The following values are all machine-learning estimates of the named functional's results, rather than calculations or measurements. Some random noise has been added.

According to surrogate r2SCAN, the solute segregation energy (energy with the dopant at its preferred interface site less that with it in the semiconductor) for interstitial Pd at the Lu5Si3/Si(100) interface (remark: an idealized interface) equals about -2.3 eV.
In surrogate r2SCAN, the dopant segregation energy (best interface site relative to the semiconductor interior, negative if the interface is preferred) associated with one Ga atom in place of a host Si atom where Yb meets Si(100) (remark: an idealized interface) is -1.1 eV.
For B at an interstitial site located at the Si(111)/TiB2 boundary (remark: an idealized interface), the surrogate r2SCAN solute segregation energy (energy with the dopant at its preferred interface site less that with it in the semiconductor) is -2.8 eV.
With surrogate r2SCAN, the bulk-to-interface segregation energy for a single Be atom replacing Si at the interface that Si(100) forms with Sc0.9Al0.1O1.5 (remark: an idealized interface; a learned potential made the glass) is about -0.68 eV.
The surrogate r2SCAN result for the dopant segregation energy of the WC (WC type)/Si(111) interface with the Al-on-Si substitution (remark: an idealized interface) is about -1.9 eV.
With the surrogate r2SCAN functional, the segregation energy (best interface site versus semiconductor bulk, negative values favour pile-up) for Zn at a site normally held by Ge at the ZrRu/Ge(111) interface (remark: an idealized interface) works out to -1.1 eV.
Modelling one F atom in an interstitial position at the boundary between Si(100) and a film of HfSiO4 (remark: an idealized interface; a learned potential made the glass) with surrogate r2SCAN, one finds that the segregation energy (energy change on moving the dopant from inside the semiconductor to its most stable interface site) is -1.25 eV.
For an extra N atom between lattice sites at an interface site in the Al/Si(110) stack (remark: an idealized interface), we find the surrogate r2SCAN best-site segregation energy (interface minus semiconductor interior) to be about -1.80 eV.
With the surrogate r2SCAN functional, the solute segregation energy (energy with the dopant at its preferred interface site less that with it in the semiconductor) for substitutional Sb at the Si(100) face beneath a layer of HfGe2 (remark: an idealized interface) works out to -1.0 eV.
Within surrogate r2SCAN, the solute segregation energy (energy with the dopant at its preferred interface site less that with it in the semiconductor) for an interstitial Ni atom at an interface site in the Nb3Ge/Si(100) stack (remark: an idealized interface) comes to -2.0 eV.
With the surrogate r2SCAN functional, the energy of segregation (dopant at the optimal interface site minus dopant in the semiconductor) for a single Au interstitial sitting between the Pt3Si film and the SiGe(100) surface (remark: an idealized interface) works out to -2.2 eV.
The short answer is that the surrogate r2SCAN dopant segregation energy (positive if the dopant prefers the semiconductor interior to every interface site) for Te substituting for Si at the Si(111) face beneath a layer of WGe2 (remark: an idealized interface) is -2.26 eV.
For one Nb atom in an interstitial position located at the Si(110)/Sn boundary (remark: an idealized interface), the segregation energy (dopant energy at the best interface site minus that inside the semiconductor) expected from surrogate r2SCAN is -1.4 eV.
Density functional theory with surrogate r2SCAN puts the segregation energy (final minus initial energy as the dopant leaves the semiconductor interior for the best interface site) for a single B interstitial at the boundary between Si(100) and a film of BaGe (remark: an idealized interface) at -1.72 eV.
